Surrogate-model predictions

surrogate r2SCAN+rVV10 predicts that hexagonal Ta4AlC3(0001) on a hexagonal Sr(10-11) substrate has a work of separation of 2.01 J/m².

surrogate r2SCAN+rVV10 predicts that Au(111) bonded to TiAl-terminated Ti3AlC(111) (antiperovskite type) (remark: this method has passed no lab check, and failed one on pairs that react) has a work of separation of 3.47 J/m².

surrogate r2SCAN+rVV10 gives tetragonal Nb4O5(100) on a hexagonal Nb4AlC3(0001) substrate a work of separation of 3.52 J/m².

surrogate r2SCAN+rVV10 gives monoclinic MoO2(100) on a cubic Fe(100) substrate a work of separation of 2.62 J/m².

surrogate r2SCAN+rVV10 predicts that cubic LuRh2(110) on a rhombohedral B13C2(01-12) substrate has a work of separation of 4.28 J/m².

surrogate r2SCAN+rVV10 predicts that cubic Si(110) on a cubic GaAs(100) substrate has a work of separation of 2.21 J/m².

surrogate r2SCAN+rVV10 gives Mg(0001) bonded to Ni2Si(101) (Co2Si type) (remark: this method has passed no lab check, and failed one on pairs that react) a work of separation of 2.52 J/m².

surrogate r2SCAN+rVV10 gives tetragonal FeNi(101) on an orthorhombic HfSi2(010) substrate a work of separation of 4.19 J/m².

surrogate r2SCAN+rVV10 gives orthorhombic PtSi(011) on a hexagonal CrSb(0001) substrate a work of separation of 1.99 J/m².

surrogate r2SCAN+rVV10 predicts that cubic Co2MnGa(111) on a trigonal CaMg2Sb2(0001) substrate (remark: this method failed a lab check: work of separation) has a work of separation of 2.18 J/m².

surrogate r2SCAN+rVV10 gives orthorhombic Ag2BaSnSe4(010) on a cubic PbS(111) substrate a work of separation of 0.38 J/m².

surrogate r2SCAN+rVV10 predicts that CuPd(110) bonded to TiAl-terminated Ti3AlC(001) (antiperovskite type) (remark: this method has passed no lab check, and failed one on pairs that react) has a work of separation of 3.78 J/m².

surrogate r2SCAN+rVV10 gives hexagonal Nb3S4(10-10) on a hexagonal Be(0001) substrate a work of separation of 1.69 J/m².

surrogate r2SCAN+rVV10 predicts that face-centered cubic Ni(100) on a hexagonal BaNiO3(11-20) substrate (remark: this method failed a lab check: work of separation) has a work of separation of 2 J/m².

surrogate r2SCAN+rVV10 predicts that Ce(111) bonded to NaCl(110) (rock salt type) (remark: this method failed a lab check: a work of adhesion's change between two substrates) has a work of separation of 0.76 J/m².

surrogate r2SCAN+rVV10 predicts that cubic Cu3Au(110) on a tetragonal MnIr(112) substrate has a work of separation of 4.12 J/m².

surrogate r2SCAN+rVV10 gives D0a Cu3Al(001) on a cubic YMg(100) substrate a work of separation of 2.62 J/m².

surrogate r2SCAN+rVV10 gives tetragonal NbAs(001) on a cubic Laves phase MgCu2(100) substrate a work of separation of 3.51 J/m².

surrogate r2SCAN+rVV10 gives cubic SrO(100) on a monoclinic InTaO4(110) substrate a work of separation of 1 J/m².

surrogate r2SCAN+rVV10 gives CsCl-type HoRh(100) on an orthorhombic TiSi(110) substrate a work of separation of 4.11 J/m².

surrogate r2SCAN+rVV10 predicts that Fm-3m Cu(111) on Fm-3m CoSi2(110) has a work of separation of 3.33 J/m².

surrogate r2SCAN+rVV10 gives hexagonal Ti(10-11) on a cubic antiperovskite K3AuO(100) substrate (remark: this method failed a lab check: work of separation) a work of separation of 1.21 J/m².

surrogate r2SCAN+rVV10 predicts that tetragonal VNi3(101) on a hexagonal C(0001) substrate has a work of separation of 1.49 J/m².

surrogate r2SCAN+rVV10 predicts that SiO2(001) [I-42d] on an orthorhombic SrGd2O4(001) substrate has a work of separation of 2.1 J/m².

surrogate r2SCAN+rVV10 gives P-6m2 WC(10-10) on P63/mmc Zr2InN(0001) a work of separation of 5.57 J/m².

surrogate r2SCAN+rVV10 gives orthorhombic PtGe(011) on a hexagonal HfB2(10-11) substrate a work of separation of 2.63 J/m².

surrogate r2SCAN+rVV10 predicts that tetragonal TiAl(110) on a rhombohedral RbSmSe2(10-14) substrate (remark: this method failed a lab check: work of separation) has a work of separation of 0.98 J/m².

surrogate r2SCAN+rVV10 gives Pm-3m PbTiO3(110) on I4/mcm AgAuF4(100) a work of separation of 0.72 J/m².

surrogate r2SCAN+rVV10 gives cubic LaPb3(110) on a β-Mn-type Mo3Al2C(100) substrate a work of separation of 2.29 J/m².

surrogate r2SCAN+rVV10 gives cubic HfRu(100) on a hexagonal WSe2(0001) substrate (remark: this method failed a lab check: work of separation) a work of separation of 1.51 J/m².

surrogate r2SCAN+rVV10 gives Zn(0001) bonded to N-terminated Ta2N(11−21) (ε-Fe2N type) (remark: this method has passed no lab check, and failed one on pairs that react) a work of separation of 1.36 J/m².

surrogate r2SCAN+rVV10 gives monoclinic Pt3Si(11-1) on a B2 ThTe(111) substrate a work of separation of 4.58 J/m².